# Approximate values from a learned model for known or invented materials (not simulated directly)

| Compound | Space group | Case | Theory | Remark | Result |
|---|---|---|---|---|---|
| interface between PtSi and Ge(111) | - | - | ML-r2SCAN with HSE06 band edges | this method failed a lab check | φ_Bn 0.7 eV |
| tetragonal Sr2SAg3Al4 | #115 | - | ML-r2SCAN meta-GGA | - | E_form -0.5 eV atom⁻¹ |
| cubic vanadium silicide V3Si | #221 | (1 1 1) surface | ML-r2SCAN meta-GGA | - | surface energy γ 2.5 J m-2 |
| monoclinic praseodymium niobium oxide PrNbO4 | #15 | - | ML-PBEsol+U | - | static ε_r 21 |
| amorphous germanium-arsenic-selenium (15 at.% Ge, 12 at.% As and 73 at.% Se) | - | - | ML-r2SCAN with HSE06's shift | a learned potential made the glass; this method failed a lab check | predicted Tauc band gap 1.7 eV |
| I4/m Ta4N5(100) on Fm-3m CsF(100), fit 2 | - | - | ML-r2SCAN+rVV10 | this method failed a lab check | W_sep 0.9 J m-2 |
| Bi4Si3O12(100) [I-43d] covered by CoPt(001) [P4/mmm] | - | - | ML-r2SCAN+rVV10 with HSE06 band edges | this method failed a lab check | φ_Bn 2.3 eV |
| amorphous Sb18Ge20Se47S15 | - | - | ML-r2SCAN+rVV10 | a learned potential made the glass | energy of formation ΔE_f -0.2 eV atom⁻¹ |
| amorphous Ge25Te44Ag31 | - | - | ML-r2SCAN+rVV10 | a learned potential made the glass | tensile modulus 36 GPa |
| GdScO3(110) [Pnma]/LaCuOS(001) [P4/nmm] | - | - | ML-r2SCAN+rVV10 with HSE06 band edges | 4f levels left out | VBO (GdScO3 − LaCuOS) -2.3 eV |
| cubic strontium copper iridium oxide SrCu3Ir4O12 | #204 | paired Ir-on-Cu and Cu-on-Ir antisites, charge: 0 | ML-r2SCAN+U | - | antisite pair formation energy (nearby sites) 1.2 eV |
| In0.5Ga0.5P/Zn0.375Mg0.625S0.875Se0.125 on GaAs(001) | - | - | ML-HSE06 + spin-orbit coupling | this method failed a lab check | CBO (Zn0.375Mg0.625S0.875Se0.125 − In0.5Ga0.5P) 0.3 eV |
| SrAs(10-10) [P-62m]/GaAs(100) [F-43m] | - | - | ML-r2SCAN+rVV10 with HSE06 band edges | - | VBO (SrAs − GaAs) -0.1 eV |
| tetragonal scandium silicide Sc2Si | #140 | (1 1 1) surface | ML-DFT (PBEsol) | - | WF 3.5 eV |
| tetragonal Ag-Cu-In compound AgCu2In2 | #129 | (1 1 2) surface | ML-r2SCAN meta-GGA | - | WF 4.3 eV |
| RuAl(110)/1L-MoSe2 junction | - | - | ML-r2SCAN+rVV10 with HSE06 band edges | this method failed a lab check | φ_Bn 0.8 eV |